# Approximate values from a learned model

ML-r2SCAN run on triclinic F2O6PtS2 (10-3) (P-1, triclinic) finished: valence band maximum below the vacuum level = 7.2 eV